Output of a DFT surrogate for real and hypothetical materials (not calculations):

Calculations on Ba6Ti3Ga2SnO5 (P3m1) with ML-r2SCAN+rVV10 yield a minimum principal-axis bare plasma energy ħω_p,min of 0.41 eV. Calculations on Al₂ErNi₂ (I4/mmm) with ML-r²SCAN yield a minimum principal-axis bare plasma energy ħω_p,min of 4.60 eV. Calculations on AlCu₄N₅ (P4/mmm) with ML-r²SCAN yield a minimum principal-axis bare plasma energy ħω_p,min of 2.12 eV. With ML-r²SCAN, we obtain for Ba2Zn6In3 (P-62m) a minimum principal-axis bare plasma energy ħω_p,min of 2.82 eV. Calculations on CuNi₃Pd₃Y (P4/mmm) with ML-r²SCAN yield a minimum principal-axis bare plasma energy ħω_p,min of 3.41 eV. With ML-r²SCAN, we obtain for BaCu₂Ge₂Sc (P-3m1) a minimum principal-axis bare plasma energy ħω_p,min of 2.14 eV. With ML-r²SCAN, we obtain for Cu₂Ti (I4/mcm) a minimum principal-axis bare plasma energy ħω_p,min of 2.35 eV. With ML-r²SCAN, we obtain for Ac₄As₂Sb (Cmcm) a minimum principal-axis bare plasma energy ħω_p,min of 1.42 eV. With ML-r²SCAN, we obtain for MgScSi (P2₁/m) a minimum principal-axis bare plasma energy ħω_p,min of 1.99 eV. Calculations on Al₂CaRh₄ (Cmmm) with ML-r²SCAN yield a minimum principal-axis bare plasma energy ħω_p,min of 2.69 eV. With ML-r2SCAN+rVV10, we obtain for AgTe₄Ti (C2/m) a minimum principal-axis bare plasma energy ħω_p,min of 1.94 eV. With ML-r²SCAN, we obtain for BPt₆Zn₅ (Immm) a minimum principal-axis bare plasma energy ħω_p,min of 5.14 eV. Calculations on AlTi₂Zn₅ (I4/mmm) with ML-r²SCAN yield a minimum principal-axis bare plasma energy ħω_p,min of 4.03 eV. Calculations on Ge₂InNp₂ (C2/m) with ML-r²SCAN yield a minimum principal-axis bare plasma energy ħω_p,min of 1.51 eV. Calculations on InLaPdSr (R3m) with ML-r2SCAN+rVV10 yield a minimum principal-axis bare plasma energy ħω_p,min of 2.50 eV. Calculations on HfIr₇Pd₁₂Pr₃Te₆ (P4₂/mnm) with ML-r²SCAN yield a minimum principal-axis bare plasma energy ħω_p,min of 1.73 eV.